In place of calculations or measurements, all entries below give a machine-learned model's estimate of what the named method would yield. Some random noise has been added.

If estimated HSE06 is used for an interstitial Sc atom trapped by the Ga2V complex in diamond cubic Si (Fd-3m, #227), the resulting neutral-interstitial binding energy is about 2.7 eV.
When an oxygen vacancy defect complexed with vanadium on the tin site in cassiterite (tin(IV) oxide) is treated with estimated HSE06, the binding energy (positive if they attract) (between neutral defects) is 0.2 eV.
What does estimated r2SCAN+rVV10 give for the separation energy per unit area (after relaxation, impurity kept on the side that minimizes the energy) of palladium monosilicide (011) (MnP type) covered first with O at 4.3 atoms per nm² and then with lanthanum(111) (remark: this method has passed no lab check, and failed one on pairs that react)? 2.5 J m-2.
Checked the estimated HSE06 complex binding energy for neutral defects (positive if bound) for the S-Ta pair (SO–TaHf) in m-HfO2 and got -0.03 eV.
At the estimated r2SCAN level, the segregation energy for interstitial Ta at the plane of contact between iridium (fcc) and silicon(110) (remark: an idealized interface) is -2.8 eV.
The estimated r2SCAN number for the minimum segregation energy (interface minus semiconductor interior, at the most favourable site) of As occupying one Si site at the plane of contact between gold and silicon(001) (remark: an idealized interface) is -0.64 eV.
As for an overlayer of iridium(111) on ruthenium dioxide (110) (rutile type) with Ti at a dose of 8.9e14 cm^-2 at the buried interface (remark: not checked against measurements), the relaxed separation work (lower of the values for leaving the impurity on the film or on the substrate) with estimated r2SCAN comes out at about 3.29 J m-2.
With the estimated r2SCAN functional, the interface segregation energy (lowest-energy interface site minus semiconductor bulk site) for Se occupying one Ge site where rhodium dioxide meets germanium(111) (remark: an idealized interface) works out to -2.5 eV.
Estimated binding energy (positive if they attract) (between neutral defects) for a nearest-neighbor C_i–Nb_Mg pair in B1 magnesium oxide (estimated HSE06): about 5.43 eV.
[estimated r2SCAN+rVV10] The relaxed separation energy per unit area for Sr-terminated strontium molybdate(IV) (001) (cubic perovskite type) coated with antimony(0001), with 0.43 ML of P at the boundary (remark: this method has passed no lab check, and failed one on pairs that react) is 0.6 J m-2.
According to estimated HSE06, the interstitial trapping energy (energy before capture minus energy after, neutral charge states throughout) for a vacancy with three C on neighbouring lattice sites in Si after capturing Co at an interstitial site equals 2.3 eV.
Checked the estimated HSE06 E$_{b}$ for neutral pair from neutral constituents (energy cost of separating the pair) for fluorine substituting for oxygen paired with a carbon interstitial in rutile (titanium(IV) oxide) and got 0.34 eV.
The estimated HSE06 result for the binding energy of the complex (positive means attraction) for neutral defects of the complex formed by a cobalt dopant on a cadmium site and an arsenic dopant on a tellurium site in zinc-blende CdTe (F4̄3m) is 1.5 eV.
If you need the binding energy of the complex (> 0 is attractive) for neutral pair from neutral constituents for Pt on Si's site next to interstitial Zn in zinc-blende SiGe (F-43m, an ordered alloy), estimated HSE06 gives 2.3 eV.
